Estimates from a network trained on simulations (not simulated directly)

ML-r2SCAN+rVV10 run on MnSiP5 (P-1), (011) surface plane, from the bulk band edges finished: ionization energy = 5.2 eV
ML-r2SCAN+rVV10 run on KAuSe2 (P4/mbm), (211) surface plane finished: surface formation energy = 0.4 J m-2
ML-r2SCAN+rVV10 run on C10H17N3O5S (P21) finished: E_f = -0.4 eV/atom
ML-r2SCAN+rVV10 run on bilayer ZrHSe3 (remark: this method failed a lab check) finished: work of adhesion (Wad) = 0.29 J m-2
ML-r2SCAN meta-GGA run on Ba5Al10In5Ni8Ag12 (P-3m1) finished: predicted band gap Eg = 0.0 eV
ML-r2SCAN with HSE06's shift run on amorphous Si42K36Zr22 oxynitride with 15% N (remark: a learned potential made the glass; this method failed a lab check) finished: predicted Tauc-plot optical bandgap = 4.5 eV
ML-r2SCAN and r2SCAN+rVV10 run on RbSmSeS (R-3m) finished: static dielectric constant κ = 11
ML-r2SCAN+rVV10 run on SrScGaSnO6 (Pc), (010) surface plane finished: surface formation energy = 1.6 J m-2
ML-r2SCAN meta-GGA run on GdSi/ZnO(000-1) interface finished: areal energy density of the interface = -4.2 J m-2
ML-r2SCAN meta-GGA run on LaGa3Te2PtO (P63/mmc), neutral La vacancy defect (Vac_La), μ_La at the La-rich limit finished: formation enthalpy = 6.0 eV
ML-r2SCAN+U run on AlCrF6 (R-3), (11-20) surface plane, from the bulk band edges finished: ionization energy = 9.9 eV
ML-r2SCAN meta-GGA run on Ta4W3Ir (Pmmm) finished: predicted band gap Eg = 0.0 eV
ML-r2SCAN meta-GGA run on Sc3Ir2Ga (P4/mmm) finished: E_f = -1.0 eV/atom
ML-r2SCAN meta-GGA run on Al8Co (R-3), (10-11) surface plane finished: E_vac − EF = 4.2 eV
ML-r2SCAN meta-GGA run on Li2Ti2NbN5 (Cmc21) finished: E_f = -1.4 eV/atom
ML-r2SCAN+rVV10 run on AgInO(AsO4) (C2/c) finished: shear elastic modulus = 33 GPa